This document contains no calculations or measurements, only machine-learned estimates of what each named method would give. Some random noise has been added.

The interface segregation energy (lowest-energy interface site minus semiconductor bulk site) obtained with surrogate r2SCAN for W on Si(001) with one Sc atom in an interstitial position at the interface (remark: an idealized interface) is -2.4 eV.
Surrogate r2SCAN | an interface between Zr2Si and Si(111) containing a single Be atom replacing Si (remark: an idealized interface) | interfacial segregation energy (energy at the preferred interface site, taking the semiconductor interior as zero) | about -1.7 eV
For an extra Sc atom between lattice sites at the interface that Si(001) forms with amorphous Si0.7Ge0.3O2 (remark: an idealized interface; a learned potential made the glass), the interfacial segregation energy (energy at the preferred interface site, taking the semiconductor interior as zero) at the surrogate r2SCAN level of theory is -4.7 eV.
In the case of Ga substituting for Si located at the Si(001)/K (bcc) boundary (remark: an idealized interface), the solute segregation energy (energy with the dopant at its preferred interface site less that with it in the semiconductor) from surrogate r2SCAN is -1.0 eV.
Entry for C49-TiSi2 on Ge(001) with the Te-on-Ge substitution at the interface (remark: an idealized interface): surrogate r2SCAN segregation energy (energy change on moving the dopant from inside the semiconductor to its most stable interface site) = -2.66 eV.
Surrogate r2SCAN minimum segregation energy (interface minus semiconductor interior, at the most favourable site) for the O_i defect at the plane of contact between ZrSi2 (C49) and SiGe(001) (remark: an idealized interface): -1.2 eV.
The energy of segregation (dopant at the optimal interface site minus dopant in the semiconductor) that surrogate r2SCAN assigns to an interface between ZrSi and Ge(110) containing a single Co interstitial (remark: an idealized interface) is -2.48 eV.
Estimated interfacial segregation energy (energy at the preferred interface site, taking the semiconductor interior as zero) for S at an interstitial site at an interface site in the amorphous AlLaO3/Ge(001) stack (remark: an idealized interface; a learned potential made the glass) (surrogate r2SCAN): about -1.0 eV.
We consider substitutional S at the interface of Y5Si3 (Mn5Si3 type) on Ge(001) (remark: an idealized interface), for which the surrogate r2SCAN interfacial segregation energy is -3.99 eV.
Here the interface segregation energy (lowest-energy interface site minus semiconductor bulk site) for LaGe on Si(001) with an extra Au atom between lattice sites at the interface (remark: an idealized interface) is given by surrogate r2SCAN as -2.75 eV.
As for an interstitial Pd atom in the interfacial region of Pt2Ge (Fe2P type)/Ge(001) (remark: an idealized interface), the segregation energy per atom (most stable interface position minus a position inside the semiconductor) with surrogate r2SCAN comes out at -1.8 eV.
The segregation energy (energy change on moving the dopant from inside the semiconductor to its most stable interface site) obtained with surrogate r2SCAN for an interface between Os and Ge(001) containing N occupying one Ge site (remark: an idealized interface) is -1.6 eV.
According to surrogate r2SCAN, the segregation energy (dopant energy at the best interface site minus that inside the semiconductor) for the NbNi3 (relaxed from COD 1522733)/Si(001) heterointerface hosting the Ta interstitial (remark: an idealized interface) equals -2.7 eV.
In the surrogate r2SCAN description of interstitial Ru at the plane of contact between amorphous AlO1.29N0.14 and Si(001) (remark: an idealized interface; a learned potential made the glass), the dopant segregation energy is about 0.2 eV.
Going by surrogate r2SCAN, the solute segregation energy (energy with the dopant at its preferred interface site less that with it in the semiconductor) for Sb on Ge(110) with the Cu_i defect at the interface (remark: an idealized interface) should be about -1.74 eV.
Modelling Bi on a host lattice site at the buried interface of amorphous Y0.8Sr0.2O1.4-covered Si(001) (remark: an idealized interface; a learned potential made the glass) with surrogate r2SCAN, one finds that the bulk-to-interface segregation energy is 0.2 eV.
The surrogate r2SCAN value of the interface segregation energy (lowest-energy interface site minus semiconductor bulk site) for Ti3Cu4 on Si(110) with Sb substituting for Si at the interface (remark: an idealized interface) is about -2.0 eV.
If surrogate r2SCAN is used for TiIr3 on Si(001) with B at an interstitial site at the interface (remark: an idealized interface), the resulting interface segregation energy (lowest-energy interface site minus semiconductor bulk site) is about -3.1 eV.
